Values estimated by a neural network (not first-principles results).

Cu2ZnSiTe2S2 [C2], Se on S's site, in the growth that favours it most / ML-r2SCAN with HSE06 band edges (remark: further charges may be stable) / midgap formation energy: 0.01 eV
NaTa3O8 [P21/m], O vacancy, in the growth that favours it most / ML-r2SCAN with HSE06 band edges (remark: further charges may be stable) / midgap formation energy: -1.17 eV